These calculated values have been blurred a little, so none is exact.

The approximate r²SCAN functional places the segregation energy at the most favourable site for the W(Sc) alloy at 550 K at about -0.64 eV.
Based on approximate r²SCAN, the segregation energy at the most favourable site for the W(Al) alloy at 400 K is estimated at about -1.1 eV.
We consider the Ni(Pb) alloy at 900 K, for which the approximate r²SCAN segregation energy at the most favourable site is about -1.30 eV.
The predicted segregation energy at the most favourable site for N in hcp Co at 700 K, using approximate r²SCAN, is about -0.2 eV.
For the Ti(Nb) alloy at 600 K, approximate r²SCAN gives the segregation energy at the most favourable site as -0.32 eV.
For As in an hcp Co matrix (T = 650 K), approximate r²SCAN gives the segregation energy at the most favourable site as about -0.15 eV.
The approximate r²SCAN number for the segregation energy at the most favourable site of the Pt(Mn) alloy at 700 K is about -0.05 eV.
For the Au(Pd) alloy at 750 K, the segregation energy at the most favourable site expected from approximate r²SCAN is 0.0 eV.
What does approximate r²SCAN give for the segregation energy at the most favourable site of the Pd(B) alloy at 450 K? about -0.90 eV.
Entry for N-doped Ag at 400 K: approximate r²SCAN segregation energy at the most favourable site = -0.51 eV.
